Estimated by a model fitted to DFT

| compound | theory | remark | result |
|---|---|---|---|
| Pm-3m scandium trialuminide (111)/I4_1md niobium phosphide (101) junction | ML-estimated r2SCAN+rVV10 | - | work of interfacial separation 2.67 J/m^2 |
| Fm-3m hafnium carbide (100)/Pnma Pt2Ge3(201) junction | ML-estimated r2SCAN+rVV10 | - | work of interfacial separation 2.31 J/m^2 |
| Fe(110) on TaN(11−20) (ε-TaN structure) | ML-estimated r2SCAN+rVV10 | this method has passed no lab check, and failed one on pairs that react | work of separation (WoS) 3.18 J/m^2 |
| cobalt(0001) on sodium tantalate (120) (orthorhombic perovskite type) | ML-estimated r2SCAN+rVV10 | this method failed a lab check: a work of adhesion's change between two substrates | work of separation (WoS) 1.08 J/m^2 |
| P6/mmm hafnium diboride (0001)/C2/m Pt3Si(11-1) junction | ML-estimated r2SCAN+rVV10 | - | work of interfacial separation 5.68 J/m^2 |
| Fm-3m Co2FeAl(111)/P6_3/mmc Ta2GaC(0001) junction | ML-estimated r2SCAN+rVV10 | - | work of interfacial separation 4.83 J/m^2 |
| P2_1/m molybdenum ditelluride (001)/P2_1/m hafnium tritelluride (001) junction | ML-estimated r2SCAN+rVV10 | - | work of interfacial separation 0.3 J/m^2 |
| R-3c Ti2O3(11-20) on Cmcm ScGe(010) | ML-estimated r2SCAN+rVV10 | - | work of interfacial separation 1.47 J/m^2 |
| CuZn(110) on Nb-ended NbB2(0001) (aluminium diboride structure) | ML-estimated r2SCAN+rVV10 | this method has passed no lab check, and failed one on pairs that react | work of separation (WoS) 3.97 J/m^2 |
| Fm-3m NiSi2(111) on Fm-3m Ir(100) | ML-estimated r2SCAN+rVV10 | - | work of interfacial separation 4.69 J/m^2 |
| F-43m NbRuSb(100)/F-43m zinc telluride (110) junction | ML-estimated r2SCAN+rVV10 | - | work of interfacial separation 1.03 J/m^2 |
| Im-3m molybdenum(111)/Fm-3m calcium fluoride (110) junction | ML-estimated r2SCAN+rVV10 | this method failed a lab check: work of separation | work of interfacial separation 1.08 J/m^2 |
| P6_3/mcm Nb5N6(10-10)/Pna2_1 zinc germanium nitride (010) junction | ML-estimated r2SCAN+rVV10 | this method failed a lab check: work of separation | work of interfacial separation 3.17 J/m^2 |
| P4/nmm strontium hydride chloride (001)/P2_1 ditellurium pentoxide (001) junction | ML-estimated r2SCAN+rVV10 | - | work of interfacial separation 0.35 J/m^2 |
| I4/mcm dinickel boride (110)/Fm-3m lithium chloride (100) junction | ML-estimated r2SCAN+rVV10 | this method failed a lab check: work of separation | work of interfacial separation 0.85 J/m^2 |
| Cmcm FeAl6(111)/I4/mmm tungsten disilicide (001) junction | ML-estimated r2SCAN+rVV10 | - | work of interfacial separation 2.57 J/m^2 |